Surrogate-model predictions

Formula & System & Theory & Remark & Result \\
\hline
rutile SnO2 & Be replacing a Sn atom paired with substitutional Lu on the Sn sublattice & surrogate HSE06 & shallow levels aren't counted & ε(+1/0) above the valence band maximum 0.56 eV \\
θ-Al2O3 & Ba on interstitial sites, q = +2 & estimated HSE06 & - & migration enthalpy 1.26 eV \\
crystalline InGaZnO4, with Ga and Zn ordered in rows & Y atom at an interstitial site in charge state +3 & ML-HSE06 & - & migration barrier 1.47 eV \\
wurtzite AlN & Hf on Al's site next to Mo on Al's site & ML-predicted HSE06 & shallow levels aren't counted & +2/+1 thermodynamic level (from VBM) 2.7 eV \\
zinc-blende SiGe & interstitial Mn next to interstitial Mn, an ordered alloy & ML-predicted HSE06 & - & binding energy of the +2 complex 0.62 eV \\
wurtzite ZnO & complex of Cd substituting for Zn and an extra, interstitial Co atom & ML-estimated HSE06 & shallow levels aren't counted & (+3/+2) level measured from the valence band maximum 0.05 eV \\
cubic BN & one Cu atom in place of a host B atom paired with the C-on-B substitution at nearest-neighbour distance & surrogate HSE06 & shallow levels aren't counted & 0/-1 charge-state transition energy above the VBM 2.43 eV \\
germanium & Be at a site normally held by Ge with the N_Ge substitutional defect as its nearest neighbour & estimated HSE06 & - & neutral binding energy 1.34 eV \\
hafnon, HfSiO4 & nearest-neighbor pair of Zr at a Hf site and Sb in place of one Hf atom & estimated HSE06 & shallow levels aren't counted & position of the -1/-2 level above the VBM 6.28 eV \\
monoclinic HfO2 & S substituting for O immediately neighbouring one Y atom in place of a host Hf atom & surrogate HSE06 & - & binding energy (positive if they attract) (Fermi level at the host's own trapped hole's level) 1.39 eV \\
α-quartz SiO2 & Na-on-Si substitution and a single N interstitial on neighbouring sites & estimated HSE06 & - & reaction energy gain for Na_Si(-1) + N_i(+1) → Na_Si–N_i(0) 3.91 eV \\
4H-SiC & nitrogen interstitial beside a gallium atom occupying a silicon site & surrogate HSE06 & - & binding energy associated with Ga_Si(-1) + N_i(-1) → Ga_Si–N_i(-2) -0.55 eV \\